ML estimates (not first-principles results).

We ran ML-r²SCAN on a (101) slab of Pt56IrNi15 [C2/m, monoclinic] and found that its adsorption energy of F by r2SCAN is -0.10 eV. We ran ML-r²SCAN on a (102) slab of Al5CoFe4 [P4/mmm, tetragonal] and found that its adsorption energy of H by r2SCAN is -0.71 eV. We ran ML-RPBE on a (111) slab of ordered Mg0.25Zn0.75 [C2, monoclinic] and found that its adsorption energy of N by RPBE is 0.39 eV. We ran an ML model of the study of adsorption in HSE06+D4 (starting from r2SCAN's structures) on the (10-11) surface of Sc5AsSe4 [R-3m] and found that its adsorption energy of N by HSE06+D4 is -1.06 eV. When a (0001) slab of Ga2RhV [P-3m1, trigonal] is calculated with ML-r²SCAN, the adsorption energy of H by r2SCAN is -0.29 eV. We ran ML-RPBE on a (001) slab of ThLaGeSi3 [Imm2, orthorhombic] and found that its adsorption energy of N by RPBE is -0.34 eV. When the (001) surface of Cd2Si2AsP3 [C2] is calculated with an ML model of the study of adsorption in HSE06 (starting from r2SCAN+rVV10's structures), the adsorption energy of H by HSE06 is -0.16 eV. When the (210) surface of GaV4Se8 [F-43m] is calculated with an ML model of the study of adsorption in HSE06 (starting from r2SCAN+rVV10's structures), the adsorption energy of H by HSE06 is 0.22 eV.